Estimates, from a fitted model

For each compound: ML-estimated melting point [K]; ML-estimated polycrystalline bulk modulus [gigapascals]; ML-estimated mean atomic volume [Å³]
CeK₈O₆, 1195, 42, 20
Li₈Sb₃, 1261, 28, 18.6
TeS₃, 527, 14, 26
I4/mcm Dy2Al, 1295, 58, 26
LiBiTe6P2, 759, 27, 30
CoI₃, 564, 14, 34
ZrSi₃, 1726, 130, 16.3
Ni₂Al₁₇Lu₁₀, 1577, 90, 19.2
SnEu, 1453, 39, 31
Rb₃KSiO₄, 1125, 38, 19.3
Rb₄TePd₂I₁₂Cl₄, 581, 13, 38
Fe₁₃Sc₅₇, 1396, 69, 21
SnPt₂Rh₂Fe₆Cu, 1487, 180, 13.8
LuEuO₃, 2503, 150, 13.9
BiBrF₈, 406, 17, 16.0
PtCs, 1019, 25, 35
Ta2H17S3N7, 594, 16, 10.8
TlEuI₅, 651, 12, 43
Y0.95Tm0.05B5.7, 2584, 170, 9.9
Pd₂Mn, 1630, 140, 14.9
SBr₄, 308, 9, 33
PtNiGe, 1222, 190, 13.4
Na₄Cl₂O₉, 684, 31, 13.4
C2/c Cs₂As₂SeO₃, 784, 17, 26